monolayer phosphorene on NiAl(110) | ML-r2SCAN+rVV10 | unrelaxed work of adhesion: 1.5 J m⁻²
B3Cs3O12Te2 (space group Ia-3d, No. 230) | ML-DFT (r2SCAN) | bulk modulus B: 102 GPa
Ir(001) in contact with HfGeO4(001) (scheelite structure) | ML-r2SCAN+rVV10 with HSE06 band edges | Ec − EF at the interface: 2.5 eV
RhSe2Tl (space group R-3m, No. 166) | ML-DFT (r2SCAN) | unscreened plasma frequency: 0.7 eV
Mg3Na8Sb4Sn (space group I4/mcm, No. 140) | ML-DFT (r2SCAN) | bulk modulus B: 26 GPa
BaZnAsF (space group P4/nmm), S on F's site | ML-r2SCAN with HSE06 band edges (remark: further charges may be stable) | acceptor level (0/1-) above Ev: 0.1 eV
amorphous Si49B26Nb25 oxide | ML-r2SCAN+rVV10 (remark: a learned potential made the glass) | ρ: 2.7 g/cc
AlCr2O6V (space group P21/c, No. 14), (120) slab | ML-DFT (r2SCAN) | surface energy σ: 1.8 J m⁻²
Bi2Cu2Mo3O19Sc4 (space group P21/c, No. 14) | ML-DFT (r2SCAN) | ΔHf: -2.4 eV/atom
non-crystalline Se-Ga-As (23 at.% Ga and 9 at.% As, balance Se) | ML-r2SCAN with HSE06's shift (remark: a learned potential made the glass; this method failed a lab check) | predicted Tauc-plot optical bandgap: 1.5 eV
film of I-4 Ni3P(100) on P-3m1 SrZn2P2(0001) | ML-r2SCAN+rVV10 with HSE06 band edges (remark: this method failed a lab check) | Ec − EF at the interface: 0.8 eV
crystalline Ti3TaC4 electrode on a-Al2O3, interfacial oxygen 4.5 nm⁻² | ML-DFT (r2SCAN) (remark: a learned potential made the glass) | unrelaxed W_sep: 2.6 J m⁻²
chalcopyrite MgSb2Si, (110) slab | an ML model of the study of adsorption in HSE06+D4 (starting from r2SCAN's structures) | E_ads of CO (HSE06+D4): -0.7 eV
CoFe2S4 (space group I-4, No. 82) | ML-DFT (r2SCAN) | bulk modulus B: 40 GPa
KRb2TaTe4 (space group Pnma, No. 62), temperature: 300 | ML-r2SCAN+rVV10 | average lattice thermal conductivity κL at 300 K without isotope scattering (Boltzmann transport equation, r2SCAN): 0.25 W m-1 K-1
GeN2Zn (space group I-42d, No. 122), Ge-on-N antisite | ML-hybrid DFT (HSE06) (remark: further charges may be stable) | acceptor level (0/1-) above Ev: 2.3 eV